compound & symmetry & method & remark & result \\
\hline
a-TaSiON (17.7 at.% Ta, 17 at.% Si, 39.9 at.% O and 25.5 at.% N) & - & an ML model of a learned potential & - & ρ 5.45 g/cm^3 \\
Fe$_{2}$Ag & Fd-3m & ML-PBEsol & - & intrinsic resistivity at 300 K 8.3 micro-ohm cm \\
amorphous ZrO$_{2}$–crystalline MoWC$_{2}$ interface & - & ML-r²SCAN & a learned potential made the glass; this method failed a lab check & effective metal work function 4.21 eV \\
ZrB$_{4}$F$_{16}$ & P-43m & ML-r²SCAN+rVV10 & - & electron band mass 22.5 m0 \\